Estimated by a model fitted to DFT

crystal; symmetry; system; functional; remark; result
rutile SnO2; P42/mnm; F on O's site next to Sc on Sn's site; ML-DFT-HSE06; -; binding energy (positive if they attract) (F_O(+1) + Sc_Sn(0) → F_O–Sc_Sn(+1)) 0.53 eV
hexagonal BN; -; Mg_B-Cl_N associate; estimated DFT-HSE06; shallow levels aren't counted; transition level below conduction band (+1/0) 0.82 eV
rutile GeO2; -; migration of the Mn interstitial, q = 0; surrogate DFT-HSE06; -; migration barrier 0.33 eV
diamond (C); -; S_C-Na_C associate; surrogate DFT-HSE06; -; binding energy (positive if they attract) (Na_C(-1) + S_C(+2) → Na_C–S_C(+1)) 5.19 eV
2H-WSe2; P63/mmc; Fe_i-Mo_W associate; surrogate DFT-HSE06; -; binding energy (positive if they attract) (Mo_W(0) + Fe_i(+2) → Mo_W–Fe_i(+2)) -0.04 eV
zircon (ZrSiO4); -; Ti_Si-Si_Zr associate; estimated DFT-HSE06; shallow levels aren't counted; transition level above valence band (+2/+1) 0.24 eV
AlAs; F-43m; C migration by the interstitial mechanism, zinc-blende, charge +2; ML-DFT-r2SCAN; -; migration barrier 1.08 eV
3C-SiC; F-43m; C on Si's site next to Zn on Si's site; ML-DFT-HSE06; shallow levels aren't counted; transition level below conduction band (0/-1) 1.73 eV
β-Ga2O3; -; Cr_i-Cd_Ga associate; ML-estimated DFT-HSE06; -; binding energy (positive if they attract) (Cd_Ga(-1) + Cr_i(+2) → Cd_Ga–Cr_i(+1)) 1.14 eV
HfO2; Pca21; Ba on Hf's site next to La on Hf's site; ML-estimated DFT-HSE06; shallow levels aren't counted; transition level above valence band (+1/0) 0.65 eV
wurtzite BeO; -; P_O-Ge_Be associate; surrogate DFT-HSE06; shallow levels aren't counted; transition level above valence band (+2/+1) 1.32 eV
wurtzite GaN; P63mc; Cl_i-In_Ga associate; surrogate DFT-HSE06; shallow levels aren't counted; transition level above valence band (+1/0) 2.3 eV
diamond cubic Si; -; Si_i-P_Si associate; ML-estimated DFT-HSE06; -; binding energy (positive if they attract) (P_Si(+1) + Si_i(+2) → P_Si–Si_i(+3)) -0.72 eV
cubic GaP; -; Ta_Ga-Fe_Ga associate; ML-predicted DFT-HSE06; -; binding energy (positive if they attract) (Fermi level at the valence band's top) 0.12 eV
alpha-Al2O3; -; Mn_Al-Ga_Al associate; ML-estimated DFT-HSE06; shallow levels aren't counted; transition level above valence band (-1/-2) 7.57 eV
CuAu-type In0.5Ga0.5As; -; H_i-F_As associate, an ordered alloy; estimated DFT-HSE06; -; binding energy (positive if they attract) (F_As(0) + H_i(+1) → F_As–H_i(+1)) 1.14 eV